Within ML-DFT-r2SCAN, monoclinic BaO8RuSbSnZn (100) (space group P21) is found to have an ionization potential of 3.7 eV.